Predictions of a model fitted to DFT for materials that may not exist.

Crystal  Theory  Remark  Effective work function of the metal on the dielectric [eV]
largely disordered LuTi/amorphous HfSiO4  ML-DFT-r2SCAN  a learned potential made the glass; this method failed a lab check  3.65